- 1L GaS in contact with Pb(100): ML-r2SCAN+rVV10 work of adhesion W<sub>adh</sub> for rigid separation 0.25 J m⁻²
- GaSb–In<sub>0.8125</sub>Al<sub>0.1875</sub>As<sub>0.9375</sub>Sb<sub>0.0625</sub> heterointerface grown on GaSb(001): ML-HSE06 + spin-orbit coupling (remark: this method failed a lab check) conduction-band edge of In<sub>0.8125</sub>Al<sub>0.1875</sub>As<sub>0.9375</sub>Sb<sub>0.0625</sub> above that of GaSb -0.67 eV
- AlN(000-1) covered by Nb<sub>2</sub>AlC: ML-r2SCAN interface energy per unit area 1.15 J m⁻²
- trigonal Cu<sub>7</sub>Te<sub>4</sub> (P-3m1): ML-HSE06 estimated E<sub>g</sub> 0.00 eV
- a-SiYON (30.2 at.% Si, 7.1 at.% Y, 46.4 at.% O and 16.3 at.% N): ML-r2SCAN (remark: a learned potential made the glass) static dielectric constant 7.7
- CaYLuTiO6 (Pc), (201) surface: ML-r2SCAN ionization potential 5.94 eV
- Pnma PtGe(001) on Fm-3m PbSe(110), fit 2: ML-r2SCAN+rVV10 with HSE06 band edges (remark: this method failed a lab check) n-type barrier height -0.17 eV
- monolayer SnS2 on Ti2CCl2: ML-r2SCAN+rVV10 work of adhesion W<sub>adh</sub> for rigid separation 0.23 J m⁻²